ML estimates (not first-principles results).

Q: What does ML-r²SCAN give for HfTa2B6 (P6/mmm) (remark: without LO-TO splitting)?
A: The highest Γ-point phonon frequency is 806 1/cm.

Q: What does ML-r²SCAN give for MoPtSe2S2 (Immm) (temperature: 300)?
A: The average LTC at 300 K excluding isotope scattering, from r2SCAN Boltzmann transport calculations is 33 W/(m·K).

Q: What does an ML model of the study of a defect (r2SCAN, against HSE06's band edges) give for interstitial H in InAl3Sb4 (I-42m) (remark: further charges may be stable)?
A: The formation energy of the defect with the Fermi level at mid-gap, under growth conditions that favour it is 1.70 eV.

Task: estimate the ML-r²SCAN result for a pair of Fe_Rh and Rh_Fe antisite defects in Fe3RhC (Pm-3m) (charge: 0).
Answer: antisite pair formation energy (nearby sites) 0.99 eV

Task: estimate the ML-HSE result for TlSrNbS4 (P21/m).
Answer: predicted bandgap 2.92 eV

Q: What does ML-r2SCAN+rVV10 give for In2SiS4 (C2/m)?
A: The bulk elastic modulus is 58 GPa.

Q: What does ML-HSE give for a (101)-oriented TaO2 surface (I41/a) (from the bulk band edges)?
A: The VBM depth below vacuum is 4.45 eV.

Task: estimate the ML-GGA-PBEsol result for Ta4AuS2 (P63/mmc).
Answer: bulk elastic modulus 179 GPa

Q: What does ML-HSE give for the (01-12) surface of Cd2O(OH)2 (P-3m1) (from the bulk band edges)?
A: The VBM depth below vacuum is 6.17 eV.

Q: What does ML-r²SCAN give for BaIr6Ga12 (P4/mmm)?
A: The predicted bandgap is 0.00 eV.

Q: What does ML-r²SCAN give for Ba2Ce2LuBe2InO11 (P21/c)?
A: The electron effective mass is 48 m0.

Task: estimate the ML-r2SCAN+rVV10 result for Ba2NdCr3S8 (P-1).
Answer: bulk elastic modulus 63 GPa

Q: What does ML-r²SCAN give for Ta2MnNb3V12 (F-43m)?
A: The modulus of elasticity in shear is 57 GPa.

Q: What does ML-r2SCAN with HSE06 band edges give for Fe on Hf's site in Hf7ZrO16 (P-1) (remark: further charges may be stable)?
A: The (0/+) level relative to the valence band maximum is 0.85 eV.

Task: estimate the ML-r²SCAN result for Ca3Bi2Si3S12 (P4mm).
Answer: predicted bandgap 2.07 eV

Task: estimate the ML-r2SCAN+rVV10 result for P42/mnm MoO2(100) on R-3m Sr3V2O8(0001) (remark: this method failed a lab check).
Answer: W_sep 0.37 J m⁻²